# Learned estimates of DFT results for possibly hypothetical materials

Q: What does ML-r2SCAN+rVV10 with HSE06 band edges give for Ru(0001) on LaGaO3(010) (orthorhombic perovskite structure)?
A: The n-type Schottky barrier is 2.76 eV.

Q: What does ML-r2SCAN+rVV10 with HSE06 band edges give for Mg (0001) on top of corundum-structured Al2O3 (01−12)?
A: The n-type Schottky barrier is 3.18 eV.

Task: estimate the ML-r2SCAN+rVV10 with HSE06 band edges result for Cu(111) on Li2O(110) (antifluorite structure).
Answer: n-type Schottky barrier 3.66 eV

Task: estimate the ML-r2SCAN+rVV10 with HSE06 band edges result for Zr (0001) on top of CeO2 (111).
Answer: n-type Schottky barrier 0.68 eV

Q: What does ML-r2SCAN+rVV10 with HSE06 band edges give for Be (0001) on top of LaScO3 (001)?
A: The n-type Schottky barrier is 2.02 eV.

Q: What does ML-r2SCAN+rVV10 with HSE06 band edges give for RuAl (110) on top of Ta2O5 (100)?
A: The n-type Schottky barrier is 1.03 eV.

Q: What does ML-r2SCAN+rVV10 with HSE06 band edges give for Au (001) on top of Zr-terminated CaZrO3 (010)?
A: The n-type Schottky barrier is 2.83 eV.

Q: What does ML-r2SCAN+rVV10 with HSE06 band edges give for Cd(0001) on LaOCl(001) (matlockite structure)?
A: The n-type Schottky barrier is 1.41 eV.

Task: estimate the ML-r2SCAN+rVV10 with HSE06 band edges result for V (110) on top of PbWO4 (001).
Answer: n-type Schottky barrier 1.18 eV

Q: What does ML-r2SCAN+rVV10 with HSE06 band edges give for CuPd (110) on top of MgF2 (101)?
A: The n-type Schottky barrier is 3.60 eV.

Task: estimate the ML-r2SCAN+rVV10 with HSE06 band edges result for Ca (111) on top of NaTaO3 (010).
Answer: n-type Schottky barrier -0.05 eV

Q: What does ML-r2SCAN+rVV10 with HSE06 band edges give for Re (0001) on top of KCl (110)?
A: The n-type Schottky barrier is 2.49 eV.